The following values are all machine-learning estimates of the named functional's results, rather than calculations or measurements. Some random noise has been added.

What does ML-predicted HSE06 give for the neutral-pair binding energy of a complex of the Mo_i defect and O at an interstitial site at nearest-neighbour separation in silicon? about 0.55 eV.
Modelling the centre in zinc-blende GaAs resulting from the capture of interstitial B by a vacancy on the Ga sublattice (remark: all defects neutral) with ML-predicted HSE06, one finds that the defect-defect binding energy is about 5.0 eV.
In the ML-predicted HSE06 description of Cr at an interstitial site held at the dopant-decorated vacancy Mg2V in Ge, the interstitial detachment energy (cost of moving the added interstitial far from the cluster, all species neutral) is 1.7 eV.
Checked the ML-predicted r2SCAN separation energy per unit area (after relaxation, impurity kept on the side that minimizes the energy) for B-ended CuAl2-type Ta2B(001) covered first with 7.0 F atoms per square nanometre and then with Cd(0001) (remark: not checked against measurements) and got 0.33 J/m².
Our ML-predicted r2SCAN estimate of the dopant segregation energy for Te at a site normally held by Ge at the interface between Pt2Ge (Fe2P type) and Ge(001) (remark: an idealized interface) is -1.80 eV.
This section concerns the Ga_Ge substitutional defect as a nearest neighbour of an extra Au atom between lattice sites in Ge (Fd-3m), whose neutral binding energy (referenced to the two isolated neutral defects, positive if pairing is favoured) in ML-predicted HSE06 is about 0.80 eV.
Next is W(110)/TiC(110) (rock salt structure) with 12.6 Mn atoms per square nanometre between film and substrate (remark: not checked against measurements), where ML-predicted r2SCAN puts the relaxed work of adhesion at 5.06 J/m².
The ML-predicted HSE06 number for the binding energy (neutral pair relative to its separate neutral parts, positive if bound) of GaSb with a single Sc atom replacing Ga sitting right next to an extra Mn atom between lattice sites is 1.2 eV.
Question: For substitutional Y on the Ge site and an interstitial Pt atom in adjacent positions in the rutile GeO2 lattice, what is the pair stabilization energy (energy saved by combining two neutral defects into a neutral complex) in ML-predicted HSE06? Answer: 3.53 eV.
Checked the ML-predicted r2SCAN relaxed separation work for the Cu(001)/HfO2(110) (polar orthorhombic hafnia structure) boundary decorated with P at a dose of 4.1e14 cm^-2 (remark: not checked against measurements) and got 0.5 J/m².
If you need the neutral complex binding energy for the Li_i defect with an extra Pd atom between lattice sites as its nearest neighbour in SiGe, ML-predicted HSE06 gives about 0.8 eV.
Q: What is the ML-predicted HSE06 neutral complex binding energy for the Bi_Si substitutional defect in the first coordination shell of O on the Si sublattice in SiGe, ordered as zinc blende (the real alloy is random)? A: about 0.8 eV.
The ML-predicted r2SCAN+rVV10 result for the relaxed interfacial work of separation of W(110) on TaN-ended Ta2N(10-11) (ε-Fe2N structure) with C at 0.70 monolayer coverage between them (remark: this method has passed no lab check, and failed one on pairs that react) is 3.36 J/m2.
With exchange and correlation described by ML-predicted r2SCAN+rVV10, the work of adhesion (energy per area to part the interface into relaxed surfaces, leaving the impurity where the energy is lower) for Pt-ended delafossite-type PtCoO2(0001) coated with Ir(111), with S at a dose of 6.3e14 cm^-2 at the boundary (remark: this method has passed no lab check, and failed one on pairs that react) is 2.2 J/m2.
